{"compound": "KRb2LiTh2F12", "space_group": "P-3", "method": "ML-DFT (r2SCAN)", "electronic polarisability [Å³ per formula unit]": 18.6}
{"compound": "Ca4Si2Te5S9", "space_group": "P3", "method": "ML-hybrid DFT (HSE06)", "electronic polarisability [Å³ per formula unit]": 84}
{"compound": "GeC", "space_group": "R3m", "method": "ML-hybrid DFT (HSE06)", "electronic polarisability [Å³ per formula unit]": 3.91}
{"compound": "BaV2O6", "space_group": "C222", "method": "ML-hybrid DFT (HSE06)", "electronic polarisability [Å³ per formula unit]": 14.9}
{"compound": "NbO3", "space_group": "C2/m", "method": "ML-hybrid DFT (HSE06)", "electronic polarisability [Å³ per formula unit]": 7.0}
{"compound": "Ba3Cu2Fe2O5Se2", "space_group": "P6_3/m", "method": "ML-r²SCAN and PBEsol+U", "electronic polarisability [Å³ per formula unit]": 39.4}
{"compound": "Tm3Cr3Cu2NiO12", "space_group": "P3m1", "method": "ML-hybrid DFT (HSE06)", "electronic polarisability [Å³ per formula unit]": 34.0}
{"compound": "Na4O3", "space_group": "P2_1/m", "method": "ML-hybrid DFT (HSE06)", "electronic polarisability [Å³ per formula unit]": 8.7}
{"compound": "RbAlF4", "space_group": "C2/c", "method": "ML-hybrid DFT (HSE06)", "electronic polarisability [Å³ per formula unit]": 4.79}
{"compound": "Gd2Zr2O7", "space_group": "C2/m", "method": "ML-DFT (r2SCAN)", "electronic polarisability [Å³ per formula unit]": 20.4}
{"compound": "Na2PtO6", "space_group": "P2_1/c", "method": "ML-r²SCAN and HSE06", "electronic polarisability [Å³ per formula unit]": 12.9}
{"compound": "Y3O3S", "space_group": "R-3", "method": "ML-hybrid DFT (HSE06)", "electronic polarisability [Å³ per formula unit]": 17.5}
{"compound": "SrYbAs2Ru2O12", "space_group": "Cc", "method": "ML-hybrid DFT (HSE06)", "electronic polarisability [Å³ per formula unit]": 31.0}
{"compound": "BaAgAs", "space_group": "P-6m2", "method": "ML-r²SCAN and r²SCAN+rVV10", "electronic polarisability [Å³ per formula unit]": 15.8}
{"compound": "CsRb2Y2Cl9", "space_group": "C2/m", "method": "ML-r²SCAN and r²SCAN+rVV10", "electronic polarisability [Å³ per formula unit]": 36.6}
{"compound": "LaCrFeBF12", "space_group": "C2/m", "method": "ML-r²SCAN+U and HSE06", "electronic polarisability [Å³ per formula unit]": 14.4}
{"compound": "Nd2GaO3N", "space_group": "I4mm", "method": "ML-DFT (r2SCAN)", "electronic polarisability [Å³ per formula unit]": 13.3}
{"compound": "Si(SeO3)2", "space_group": "P21/c", "method": "ML-hybrid DFT (HSE06)", "electronic polarisability [Å³ per formula unit]": 11.8}
{"compound": "La2AlO3P", "space_group": "Cm", "method": "ML-DFT (r2SCAN)", "electronic polarisability [Å³ per formula unit]": 18.0}
{"compound": "Mg2NiBi6Pd3O18", "space_group": "R-3", "method": "ML-hybrid DFT (HSE06)", "electronic polarisability [Å³ per formula unit]": 55.1}
{"compound": "SbCuS2", "space_group": "Pnma", "method": "ML-r²SCAN and r²SCAN+rVV10", "electronic polarisability [Å³ per formula unit]": 15.6}
{"compound": "TcO3F", "space_group": "P2/c", "method": "ML-r²SCAN and r²SCAN+rVV10", "electronic polarisability [Å³ per formula unit]": 7.4}
{"compound": "ZrThS6", "space_group": "Pm", "method": "ML-r²SCAN and r²SCAN+rVV10", "electronic polarisability [Å³ per formula unit]": 27.4}
{"compound": "MoAg2ScO2Se2", "space_group": "P4mm", "method": "ML-DFT (r2SCAN)", "electronic polarisability [Å³ per formula unit]": 23.1}